Machine-learning estimates, not calculations

4H-SiC (P63mc), Mo on C's site next to a vacancy of C
functional: estimated DFT-HSE06
remark: shallow levels aren't counted
(2+/3+) CTL above the VBM: 0.5 eV

HfO₂ (#29), Si_O–V_Hf pair
functional: ML-DFT-HSE06
binding energy of the complex (neutral pair from neutral constituents, isolated defects minus complex): 9.69 eV